Machine-learning estimates, not calculations

Within ML-DFT-HSE06, the Ge_Al–Re_Al center in sapphire (aluminum(III) oxide) is found to have a binding energy (positive if bound) for n-type limit, EF = Ec of -0.34 eV.
The B_Si–Se_O center in alpha-quartz silicon(IV) oxide was studied in estimated DFT-HSE06, where its binding energy (positive if bound) for neutral pair from neutral constituents equals 2.38 eV.